{"formula": "Ba2CaMn3F14", "sg": "C2/c", "xc": "ML-r2SCAN meta-GGA", "conduction-band effective mass [m₀]": 17.2}
{"formula": "GeEuI4", "sg": "P2/m", "xc": "ML-r2SCAN+rVV10", "conduction-band effective mass [m₀]": 0.50}